Approximate values from a learned model for real and hypothetical materials (not first-principles results).

Task: estimate the ML-DFT-r2SCAN result for ScNi3Cu2 (P6/mmm).
Answer: bulk modulus B 161 GPa